Machine-learning estimates, not calculations

compound & symmetry & system & theory & result \\
\hline
hexagonal La2O3 & - & complex of arsenic substituting for oxygen and substitutional beryllium on the lanthanum sublattice & ML-estimated HSE06 & fixed-charge binding energy (q = +4) 3.49 eV \\
α-quartz GeO2 & - & Ag on Ge's site next to Si on Ge's site & ML-predicted HSE06 & binding energy of the pair in charge state 0 0.49 eV \\
alpha-Al2O3 & R-3c & Y at a site normally held by Al next to one Ni atom in an interstitial position & ML-estimated HSE06 & pair binding energy at total charge -2 0.74 eV \\
β-Ga2O3 & C2/m & N_i defect directly beside an interstitial Be atom & ML-estimated HSE06 & binding energy for Be_i(+2) + N_i(-1) → Be_i–N_i(+1) 2.05 eV \\
anatase (TiO2) & - & manganese atom at an interstitial site beside a titanium vacancy & surrogate HSE06 & binding energy (Fermi level at mid-gap) 3.61 eV \\
monoclinic ZrO2 & P21/c & nearest-neighbor pair of interstitial Cu and a V_O vacancy & surrogate HSE06 & binding energy (attraction positive) for v_O(0) + Cu_i(-1) → v_O–Cu_i(-1) 1.34 eV \\
GaSb-I & - & first-neighbour pair formed by a single Ga vacancy and a single S atom replacing Sb & ML-predicted HSE06 & binding energy (attraction positive) for S_Sb(+1) + v_Ga(-1) → S_Sb–v_Ga(0) 0.84 eV \\
Hf0.5Zr0.5O2 in hafnia's polar orthorhombic form, with Hf and Zr in alternate (001) planes & - & B on the Hf site next to the O vacancy & ML-predicted HSE06 & binding energy at E_F = the conduction band's bottom 0.47 eV \\
α-quartz SiO2 & - & Sc_Si-Se_O complex & estimated HSE06 & charge-neutral pair binding energy 2.29 eV \\
zinc-blende ZnSe & - & complex of C at a Se site and In at a Zn site & ML-HSE06 & equilibrium binding energy at the valence band's top 0.2 eV \\
zincite (ZnO) & - & Sb at a Zn site paired with a Zn_O substitution & surrogate HSE06 & binding energy of the pair in charge state +3 0.56 eV \\
zinc-blende GaP & F-43m & one Si atom in place of a host P atom next to one Nb atom in place of a host Ga atom & ML-predicted HSE06 & neutral binding energy 1.73 eV \\
zircon (ZrSiO4) & - & In_Zr-Sr_Zr pair & ML-HSE06 & binding energy of the complex formed via In_Zr(-1) + Sr_Zr(-2) → In_Zr–Sr_Zr(-3) -0.57 eV \\
monoclinic HfO2 & - & S_O substitution paired with a nickel interstitial & ML-HSE06 & charge-neutral pair binding energy 0.65 eV \\
rutile SnO2 & - & Hf at a site normally held by Sn as a nearest neighbour of a vacancy left by a missing O atom & estimated HSE06 & binding energy (positive if they attract) (Hf_Sn(0) + v_O(0) → Hf_Sn–v_O(0)) -0.3 eV \\
InGaZnO4 & P2/m & Ca_Ga-Cd_Zn complex, an ordered alloy & ML-predicted HSE06 & complex binding energy, Ca_Ga(-1) + Cd_Zn(0) → Ca_Ga–Cd_Zn(-1) 0 eV \\